ML-DFT (r2SCAN) gives AlSi2Te3As (Cm, #8) (at a temperature of 300 K) a κ_lat without phonon-isotope scattering of 6.5 W/(m·K). ML-DFT (r2SCAN) gives RuTiO4 (P21, #4) an isotropic average of the lattice thermal conductivity tensor at 300 K without isotopic disorder (phonon Boltzmann equation, r2SCAN meta-GGA) of 11.5 W/(m·K). ML-DFT (r2SCAN) predicts that NaLuMg2Fe2H12 (F-43m) (temperature: 300) has an isotropic average of the lattice thermal conductivity tensor at 300 K without isotopic disorder (phonon Boltzmann equation, r2SCAN meta-GGA) of 4.3 W/(m·K). ML-DFT (r2SCAN) gives ZnGaNO (P1) an isotropic average of the lattice thermal conductivity tensor at 300 K without isotopic disorder (phonon Boltzmann equation, r2SCAN meta-GGA) of 35 W/(m·K).